{"formula": "amorphous Sr44Al42Si14 oxide", "xc": "ML-r²SCAN with HSE06's shift", "remark": "a learned potential made the glass; this method failed a lab check", "predicted Tauc band gap [eV]": 5.25}
{"formula": "Al₀.₁₇As₀.₃₁Sb₀.₁Te₀.₄₂ glass", "xc": "ML-r²SCAN with HSE06's shift", "remark": "a learned potential made the glass; this method failed a lab check", "predicted Tauc band gap [eV]": 0.88}
{"formula": "As₀.₁₇Te₀.₇₅Se₀.₀₈ glass", "xc": "ML-r²SCAN with HSE06's shift", "remark": "a learned potential made the glass; this method failed a lab check", "predicted Tauc band gap [eV]": 0.60}
{"formula": "amorphous Bi72Ti17La11 oxide", "xc": "ML-r²SCAN with HSE06's shift", "remark": "a learned potential made the glass; this method failed a lab check", "predicted Tauc band gap [eV]": 3.25}
{"formula": "Hf₀.₄₅La₀.₃₄Al₀.₂₁O₁.₇₂₅ glass", "xc": "ML-r²SCAN with HSE06's shift", "remark": "a learned potential made the glass; this method failed a lab check", "predicted Tauc band gap [eV]": 5.59}
{"formula": "Ge₀.₁₁Te₀.₆₅Se₀.₂₄ glass", "xc": "ML-r²SCAN with HSE06's shift", "remark": "a learned potential made the glass; this method failed a lab check", "predicted Tauc band gap [eV]": 0.71}
{"formula": "amorphous Si77Li23 oxynitride with 76% N", "xc": "ML-r²SCAN with HSE06's shift", "remark": "a learned potential made the glass; this method failed a lab check", "predicted Tauc band gap [eV]": 4.90}
{"formula": "BSiOxNy glass (B:Si = 85:15, O:N = 69:31)", "xc": "ML-r²SCAN with HSE06's shift", "remark": "a learned potential made the glass; this method failed a lab check", "predicted Tauc band gap [eV]": 5.41}
{"formula": "amorphous W45Lu20Hf20Zr15 oxide", "xc": "ML-r²SCAN with HSE06's shift", "remark": "a learned potential made the glass; this method failed a lab check", "predicted Tauc band gap [eV]": 4.26}
{"formula": "amorphous Hf58Mg27Zr15 oxide", "xc": "ML-r²SCAN with HSE06's shift", "remark": "a learned potential made the glass; this method failed a lab check", "predicted Tauc band gap [eV]": 5.46}
{"formula": "Al₀.₁₃As₀.₄₂Se₀.₄₅ glass", "xc": "ML-r²SCAN with HSE06's shift", "remark": "a learned potential made the glass; this method failed a lab check", "predicted Tauc band gap [eV]": 1.47}
{"formula": "Ta₀.₄₉In₀.₃₉Si₀.₁₂O₂.₀₅ glass", "xc": "ML-r²SCAN with HSE06's shift", "remark": "a learned potential made the glass; this method failed a lab check", "predicted Tauc band gap [eV]": 4.45}
{"formula": "Ge₀.₂₉Sb₀.₁₇Te₀.₁₉Se₀.₃₅ glass", "xc": "ML-r²SCAN with HSE06's shift", "remark": "a learned potential made the glass; this method failed a lab check", "predicted Tauc band gap [eV]": 0.80}
{"formula": "Hf₀.₆₁Nb₀.₂₁Al₀.₁₈O₂.₀₁₅ glass", "xc": "ML-r²SCAN with HSE06's shift", "remark": "a learned potential made the glass; this method failed a lab check", "predicted Tauc band gap [eV]": 4.39}
{"formula": "K₀.₄₃Al₀.₂₉Si₀.₂₄Sr₀.₀₄O₁.₁₇ glass", "xc": "ML-r²SCAN with HSE06's shift", "remark": "a learned potential made the glass; this method failed a lab check", "predicted Tauc band gap [eV]": 5.16}
{"formula": "amorphous 70.1SiO2·28.4ZnO·1.5Y2O3", "xc": "ML-r²SCAN with HSE06's shift", "remark": "a learned potential made the glass; this method failed a lab check", "predicted Tauc band gap [eV]": 4.93}
{"formula": "amorphous Hf54Mn46 oxide", "xc": "ML-r²SCAN with HSE06's shift", "remark": "a learned potential made the glass; this method failed a lab check", "predicted Tauc band gap [eV]": 3.83}
{"formula": "Ga₀.₄₂La₀.₃₁Zr₀.₂₇O₁.₆₃₅ glass", "xc": "ML-r²SCAN with HSE06's shift", "remark": "a learned potential made the glass; this method failed a lab check", "predicted Tauc band gap [eV]": 5.04}
{"formula": "amorphous Si64Al29Ge7 oxide", "xc": "ML-r²SCAN with HSE06's shift", "remark": "a learned potential made the glass; this method failed a lab check", "predicted Tauc band gap [eV]": 5.87}
{"formula": "amorphous Te60Ta16La15Bi9 oxide", "xc": "ML-r²SCAN with HSE06's shift", "remark": "a learned potential made the glass; this method failed a lab check", "predicted Tauc band gap [eV]": 3.77}
{"formula": "As₀.₄₈Te₀.₀₉S₀.₄₃ glass", "xc": "ML-r²SCAN with HSE06's shift", "remark": "a learned potential made the glass; this method failed a lab check", "predicted Tauc band gap [eV]": 1.45}
{"formula": "Hf₀.₅₄Sr₀.₄₆O₁.₅₄ glass", "xc": "ML-r²SCAN with HSE06's shift", "remark": "a learned potential made the glass; this method failed a lab check", "predicted Tauc band gap [eV]": 5.34}
{"formula": "amorphous Si82Y15Zr3 oxynitride with 30% N", "xc": "ML-r²SCAN with HSE06's shift", "remark": "a learned potential made the glass; this method failed a lab check", "predicted Tauc band gap [eV]": 4.69}
{"formula": "Zr₀.₇₆Sc₀.₂₄O₁.₈₈ glass", "xc": "ML-r²SCAN with HSE06's shift", "remark": "a learned potential made the glass; this method failed a lab check", "predicted Tauc band gap [eV]": 5.13}
{"formula": "La₀.₃₈Nb₀.₃₇Ta₀.₂₅O₂.₁₂ glass", "xc": "ML-r²SCAN with HSE06's shift", "remark": "a learned potential made the glass; this method failed a lab check", "predicted Tauc band gap [eV]": 4.62}
{"formula": "amorphous Zr58Se29Hf13 oxide", "xc": "ML-r²SCAN with HSE06's shift", "remark": "a learned potential made the glass; this method failed a lab check", "predicted Tauc band gap [eV]": 4.63}
{"formula": "Zr₀.₅₈Y₀.₂Si₀.₁₅La₀.₀₇O₁.₈₆₅ glass", "xc": "ML-r²SCAN with HSE06's shift", "remark": "a learned potential made the glass; this method failed a lab check", "predicted Tauc band gap [eV]": 5.32}
{"formula": "amorphous Y72Al28 oxide", "xc": "ML-r²SCAN with HSE06's shift", "remark": "a learned potential made the glass; this method failed a lab check", "predicted Tauc band gap [eV]": 5.44}
{"formula": "amorphous La69Ta19Ti12 oxide", "xc": "ML-r²SCAN with HSE06's shift", "remark": "a learned potential made the glass; this method failed a lab check", "predicted Tauc band gap [eV]": 4.82}
{"formula": "Sn₀.₇₄In₀.₁₆Ta₀.₁O₁.₉₇ glass", "xc": "ML-r²SCAN with HSE06's shift", "remark": "a learned potential made the glass; this method failed a lab check", "predicted Tauc band gap [eV]": 2.64}
{"formula": "Ge₀.₃₃As₀.₂₂Te₀.₂₃Se₀.₂₂ glass", "xc": "ML-r²SCAN with HSE06's shift", "remark": "a learned potential made the glass; this method failed a lab check", "predicted Tauc band gap [eV]": 0.73}
{"formula": "Al₀.₅₅Ge₀.₃₂W₀.₁₃O₁.₈₅₅ glass", "xc": "ML-r²SCAN with HSE06's shift", "remark": "a learned potential made the glass; this method failed a lab check", "predicted Tauc band gap [eV]": 4.60}